Neural-network predictions for materials that may not exist

Calculations on K3N9O45Pb6U4 (No. 2) with ML-r²SCAN (remark: without LO-TO splitting) yield a highest optical phonon frequency at Γ of 1441 cm^-1.